Estimates for ideal, clean interfaces

compound, method, remark, result
P63/mmc Na3P(0001) on Pnma SrCaGe(001), estimated r2SCAN+rVV10, -, separation work 0.87 J/m2
InSiTe3(0001) [P-31m] with an Ag(111) [Fm-3m] overlayer, estimated r2SCAN+rVV10, this method failed a lab check: work of separation, separation work 0.8 J/m2
SnF3(100) [Fm-3m] with a NiSi(111) [Pnma] overlayer, estimated r2SCAN+rVV10, this method failed a lab check: work of separation, separation work 0.87 J/m2
Ba2PdF6(100) [Cmce] with a CaTe(100) [Fm-3m] overlayer, estimated r2SCAN+rVV10, -, separation work 1.2 J/m2
AuZn(100) [Pm-3m] with a CaTi2O4(001) [Cmcm] overlayer, estimated r2SCAN+rVV10, -, separation work 1.73 J/m2
BaNbO3(110) [Pm-3m] with a WP2(111) [Cmc2_1] overlayer, estimated r2SCAN+rVV10, -, separation work 1.37 J/m2
P63/mmc Ti2GaN(0001) on I4/mcm Nb5Ge3(110), estimated r2SCAN+rVV10, -, separation work 4.76 J/m2
TiGe2(001) [Fddd] with a TaB2(10-11) [P6/mmm] overlayer, estimated r2SCAN+rVV10, -, separation work 2.77 J/m2
PtCoO2(01-12) [R-3m] with a CrO2(101) [P4_2/mnm] overlayer, estimated r2SCAN+rVV10, -, separation work 1.84 J/m2
Mo3Te4(11-20) [R-3] with a Co(100) [Fm-3m] overlayer, estimated r2SCAN+rVV10, -, separation work 1.59 J/m2
Ta(110) coating on W2C(111) (ζ-Fe2N structure), estimated r2SCAN+rVV10, "this method has passed no lab check, and failed one on pairs that react", ideal work of separation (W_sep) 4.57 J/m2
I4/mmm In(001) on Fd-3m LuRh2(100), estimated r2SCAN+rVV10, -, separation work 2.99 J/m2
I4/mmm TiH2(101) on Pnma NdGaO3(100), estimated r2SCAN+rVV10, this method failed a lab check: work of separation, separation work 1.66 J/m2
RbAgO(110) [I4/mmm] with a Fe3Al(100) [Fm-3m] overlayer, estimated r2SCAN+rVV10, this method failed a lab check: work of separation, separation work 1.4 J/m2
Y5Si3(10-10) [P6_3/mcm] with a MoSi2(101) [I4/mmm] overlayer, estimated r2SCAN+rVV10, -, separation work 3.44 J/m2
NiAl(110) [Pm-3m] with an Au(110) [Fm-3m] overlayer, estimated r2SCAN+rVV10, -, separation work 3.06 J/m2
Co(0001) coating on Si2N2O(010) (sinoite structure), estimated r2SCAN+rVV10, this method failed its lab check, ideal work of separation (W_sep) 2.46 J/m2
CuPd(110) on YF3(010) (β-YF3 structure), estimated r2SCAN+rVV10, this method failed a lab check: a work of adhesion's change between two substrates, ideal work of separation (W_sep) 0.46 J/m2
P4/mmm MnPt(001) on Pm-3m LaCd(110), estimated r2SCAN+rVV10, -, separation work 2.78 J/m2
PtGe2(010) [Pnnm] with a Nb3Te(100) [Pm-3n] overlayer, estimated r2SCAN+rVV10, -, separation work 2.95 J/m2
ErAuSn(110) [F-43m] with a MgBr2(0001) [P-3m1] overlayer, estimated r2SCAN+rVV10, -, separation work 0.5 J/m2
Rh(110) [Fm-3m] with an YbIn(110) [Pm-3m] overlayer, estimated r2SCAN+rVV10, -, separation work 3.93 J/m2
Fe(110) on MoN(10−10) (δ-MoN structure), estimated r2SCAN+rVV10, "this method has passed no lab check, and failed one on pairs that react", ideal work of separation (W_sep) 3.49 J/m2
MoC(10-10) [P-6m2] with a TbMg(100) [Pm-3m] overlayer, estimated r2SCAN+rVV10, -, separation work 3.94 J/m2